Estimated by a model fitted to DFT

Task: estimate the surrogate r2SCAN+rVV10 result for an YGa2 (10-11)/nickel(II) sulfide (11-20) junction.
Answer: work of separation 2.1 J/m2